# Machine-learning estimates

We ran ML-r2SCAN+rVV10 shifted to the HSE06 gap on Sc2Ca3O5I2 (I4/mmm) and found that its refractive index at 589 nm for light polarized along c is 2.06.

We ran ML-r2SCAN+rVV10 and r2SCAN on Ga2Ca3As4 (C2/c) and found that its hole Fröhlich coupling constant is 0.58.

When Na2BO4H4F (P4/nmm) is calculated with ML-r2SCAN meta-GGA, the hole eff. mass (ab plane) is 5.8 m0.

We ran ML-r2SCAN+rVV10 shifted to the HSE06 gap on Sn5H7N3O2 (P-1) and found that its α_dir(589 nm) is 0.0 per μm.

We ran ML-r2SCAN meta-GGA on Fe2SbTe (P-6m2) and found that its electronic density of states at the Fermi level N(E_F) is 0.540 per eV per atom.

We ran ML-r2SCAN with HSE06 band edges on the Fe vacancy (VFe) in Fe5In3O12 (Ia-3d) (optimal growth conditions for forming the defect) (remark: further charges may be stable) and found that its ΔE_f(q = +1) with the Fermi energy at the VBM is 2.25 eV.

We ran ML-r2SCAN meta-GGA on Al4Rh5Co (P4/mmm) and found that its highest spin moment in any atom-centred sphere is 2.34 μB.

We ran ML-r2SCAN meta-GGA on Pd23Ag23Ho12 (Fm-3m) and found that its interband ε_2 at 5 eV is 5.52.

When Sr2GaAsO6 (P4/mmm) is calculated with ML-r2SCAN + SOC, the valence-band spin-splitting energy is 0.00 meV.

We ran ML-r2SCAN meta-GGA on Sr3Hf2ZnIrO11 (P-1) and found that its vibrational free energy F_vib at T = 50 K is 56.6 meV atom⁻¹.

When SnPd3Sr2As4 (P-4m2) is calculated with ML-r2SCAN meta-GGA, the bulk resistivity × electron mean free path is 25.3 ×10⁻¹⁶ Ω m².

We ran ML-r2SCAN meta-GGA on Mg3Ag2CuY2Ca (Amm2) and found that its resistivity × MFP, worst axis is 21.2 ×10⁻¹⁶ Ω m².